Rough figures, taken from calculations and perturbed at random

wurtzite GaN, Mg_Ga-H_i complex / approximate HSE06 / binding energy (positive if they attract) (Fermi level at mid-gap) 0.85 eV
α-quartz SiO2, substitutional C on the Si site immediately neighbouring the Cu_i defect / approximate HSE06 (remark: C_Si–Cu_i can rearrange into a lower defect) / binding energy (positive if they attract) (C_Si(0) + Cu_i(0) → C_Si–Cu_i(0)) 1.68 eV
polar orthorhombic HfO2 (Pca21), complex of a Si_Hf substitution and a Ta_Hf substitution / approximate HSE06 (remark: some electrons of Si_Hf–Ta_Hf(-6) may be the host's own; Si_Hf–Ta_Hf(-6) may not be converged; the host may rearrange around Si_Hf–Ta_Hf(-6); some electrons of Ta_Hf(-4) may be the host's own) / binding energy (attraction positive) for Si_Hf(-2) + Ta_Hf(-4) → Si_Hf–Ta_Hf(-6) -0.69 eV
α-Al2O3, F replacing an O atom paired with substitutional Ti on the Al sublattice / approximate HSE06 / stabilization energy of the pair in F_O(+1) + Ti_Al(0) → F_O–Ti_Al(+1) 0.02 eV
4H-SiC, one C atom in place of a host Si atom adjacent to substitutional Ti on the Si site / approximate HSE06 / pair binding energy at total charge -1 -0.08 eV
zinc-blende SiGe, interstitial F next to interstitial F, an ordered alloy / approximate HSE06 (remark: F_i–F_i(0) can rearrange into a lower defect; F_i can rearrange into a lower defect) / equilibrium binding energy at the conduction band's bottom -0.29 eV
diamond cubic Si (Fd-3m), missing Si atom paired with a V_Si vacancy / approximate HSE06 / neutral-state association energy 2.68 eV